Surrogate-model predictions

P42/mnm RuO2(110) on Im-3m Mo(100)
functional: surrogate r2SCAN+rVV10
separation work: 5.1 J/m2

Pm-3m LaPb3(100) on Im-3m Na(110)
functional: surrogate r2SCAN+rVV10
separation work: 1.1 J/m2

Be (0001) [P6$_3$/mmc]/K$_2$PtS$_2$ (011) [Immm] interface
functional: surrogate r2SCAN+rVV10
remark: this method failed a lab check: work of separation
separation work: 0.5 J/m2

TiN(001) on TaB(101) (CrB structure)
functional: surrogate r2SCAN+rVV10
remark: this method has passed no lab check, and failed one on pairs that react
ideal work of separation (W$_{sep}$): 2.1 J/m2

Ti$_2$AlN (0001) [P6$_3$/mmc]/Pd$_7$Se$_2$ (001) [P2$_1$/c] interface
functional: surrogate r2SCAN+rVV10
separation work: 4.5 J/m2

Pt (111) on a ZrSi$_2$ (001) (C49 type) substrate
functional: surrogate r2SCAN+rVV10
remark: this method has passed no lab check, and failed one on pairs that react
ideal work of separation (W$_{sep}$): 4.6 J/m2

Bi$_2$Ru$_2$O$_7$ (100) [Fd$\bar{3}$m]/NiB (110) [Cmcm] interface
functional: surrogate r2SCAN+rVV10
separation work: 1.9 J/m2

I4/m Ti5Se4(100) on P63/mmc PtSn(10-11)
functional: surrogate r2SCAN+rVV10
separation work: 1.3 J/m2